{"compound": "K9Bi6Sb7Te24", "space_group": "C2/m", "method": "ML-r²SCAN+rVV10", "estimated band gap Eg [eV]": 0.86}
{"compound": "amorphous SiO2–Al2O3–BaO (56.6 mol% SiO2, 15.6 mol% Al2O3, 27.7 mol% BaO)", "method": "ML-r²SCAN with HSE06's shift", "remark": "a learned potential made the glass; this method failed a lab check", "estimated band gap energy by the Tauc method [eV]": 6.26}
{"compound": "Sr3P4 (010) (Fdd2)/ZnS (100) (F-43m) stack", "method": "ML-r²SCAN+rVV10", "remark": "this method failed a lab check", "work of separation (WoS) [J/m2]": 0.98}
{"compound": "MgNbBeCu", "space_group": "F-43m, no. 216", "method": "ML-r²SCAN", "free-carrier plasma frequency [eV]": 3.37}
{"compound": "Eu5Sn2As6", "space_group": "Pbam, no. 55", "method": "ML-HSE", "estimated band gap Eg [eV]": 0.00}
{"compound": "Cd0.25Zn0.75O/In0.125Ga0.875N interface, strained to GaN (0001)", "method": "ML-HSE06 with spin–orbit coupling", "remark": "this method failed a lab check", "conduction band offset of In0.125Ga0.875N with respect to Cd0.25Zn0.75O [eV]": 0.55}
{"compound": "Cd0.25Mg0.75S0.9375Se0.0625/Hg0.125Mg0.875S interface, strained to Si (001)", "method": "ML-HSE06 with spin–orbit coupling", "remark": "this method failed a lab check", "conduction band offset of Hg0.125Mg0.875S with respect to Cd0.25Mg0.75S0.9375Se0.0625 [eV]": -0.16}
{"compound": "ordered Ga0.25Al0.75Te", "space_group": "P3m1, no. 156", "method": "ML-r²SCAN+rVV10", "enthalpy of formation [eV/atom]": -0.44}
{"compound": "Zr4PTe4", "space_group": "P-3m1", "method": "ML-r²SCAN+rVV10", "K0 [GPa]": 49.7}
{"compound": "RaZnP2(021)", "space_group": "Cmcm, no. 63", "method": "ML-r²SCAN", "surface energy γ [J/m2]": 0.54}
{"compound": "AcCo/a-HfO2", "method": "ML-r²SCAN", "remark": "a learned potential made the glass; this method failed a lab check", "WF_eff [eV]": 3.31}
{"compound": "Sr2Y4TaGeO12", "space_group": "P-1", "system": "interstitial Y, in the growth that favours it most", "method": "ML-r²SCAN with HSE06 band edges", "remark": "further charges may be stable", "midgap formation energy [eV]": 4.82}
{"compound": "Nd4FeSbS6", "space_group": "P63mc, no. 186", "method": "ML-r²SCAN", "remark": "without LO-TO splitting", "maximum zone-center phonon frequency (no LO-TO splitting) [cm⁻¹]": 335}
{"compound": "V2WO8", "space_group": "C2/m", "method": "ML-r²SCAN", "mh [m_0]": 2.59}
{"compound": "Ta6In2Ga4Cu3As3", "space_group": "P3m1", "system": "neutral As vacancy, As-rich", "method": "ML-r²SCAN", "ΔEf [eV]": 3.72}
{"compound": "ZnAl2S4 (zinc aluminum sulfide)", "space_group": "Cmcm, no. 63", "method": "ML-r²SCAN, quasi-harmonic to first order", "mean linear thermal expansion coefficient at room temperature from r2SCAN [×10⁻⁶ K⁻¹]": 7.8}
{"compound": "BN (100) (F-43m)/ZrCoBi (110) (F-43m) stack", "method": "ML-r²SCAN+rVV10", "remark": "this method failed a lab check", "work of separation (WoS) [J/m2]": 2.64}
{"compound": "Dy2MoSe5", "space_group": "P2/m, no. 10", "method": "ML-r²SCAN", "enthalpy of formation [eV/atom]": -1.52}
{"compound": "CaReO4Cl·2H2O(100)", "space_group": "Cmcm, no. 63", "system": "from the bulk band edges", "method": "ML-r²SCAN", "valence band maximum below the vacuum level [eV]": 7.40}
{"compound": "amorphous Si64Ta27Mg9 oxide", "method": "ML-r²SCAN", "remark": "a learned potential made the glass", "energy of formation [eV/atom]": -2.92}
{"compound": "ordered TcSe1.5S0.5", "space_group": "P-1, no. 2", "method": "ML-r²SCAN+rVV10", "modulus of rigidity [GPa]": 30.7}
{"compound": "TiGe7O16(010)", "space_group": "Cmmm, no. 65", "method": "ML-r²SCAN", "valence band maximum below the vacuum level [eV]": 8.04}
{"compound": "SiO2 (001) (P41212)/Co2FePd (100) (Fm-3m) stack", "method": "ML-r²SCAN+rVV10", "remark": "this method failed a lab check", "work of separation (WoS) [J/m2]": 2.30}
{"compound": "amorphous As36Si12Se52", "method": "ML-r²SCAN+D3", "remark": "a learned potential made the glass", "estimated Eg excluding tail states [eV]": 1.84}
{"compound": "WB2 (0001) (P63/mmc)/La4Ti3O12 (0001) (R-3) interface", "method": "ML-r²SCAN+rVV10 with HSE06 band edges", "remark": "this method failed a lab check", "n-SBH [eV]": 0.37}
{"compound": "Ba2CaO3", "space_group": "P-3m1, no. 164", "system": "interstitial H", "method": "an ML model of the study of a defect (r²SCAN, against HSE06's band edges)", "remark": "further charges may be stable", "E_f(defect) at EF = (EV + EC)/2 for the most favorable chemical potentials [eV]": 0.26}
{"compound": "Sr4MgGe2N6", "space_group": "C2/c, no. 15", "system": "at 300 K", "method": "ML-r²SCAN", "phonon thermal conductivity of the isotopically pure crystal [W m-1 K-1]": 2.07}
{"compound": "Sn2(PO4)F", "space_group": "P21/c, no. 14", "system": "O on the F site", "method": "ML-r²SCAN+rVV10 with HSE06 band edges", "remark": "further charges may be stable", "(0/-) defect level above the top of the valence band [eV]": 0.88}
{"compound": "ScAl3N4", "space_group": "Cm", "system": "Si on Al's site", "method": "ML-DD-RSH-CAM", "remark": "further charges may be stable", "(+/0) defect level above the top of the valence band [eV]": 5.16}
{"compound": "orthorhombic dicalcium stannide", "system": "at 300 K", "method": "ML-r²SCAN", "phonon thermal conductivity of the isotopically pure crystal [W m-1 K-1]": 1.55}
{"compound": "Ag2CdSiS4", "space_group": "I-42m", "method": "ML-r²SCAN", "remark": "without LO-TO splitting", "maximum zone-center phonon frequency (no LO-TO splitting) [cm⁻¹]": 502}
{"compound": "Li3Ca3GaP4", "space_group": "P1, no. 1", "system": "at 300 K", "method": "ML-r²SCAN", "phonon thermal conductivity of the isotopically pure crystal [W m-1 K-1]": 2.51}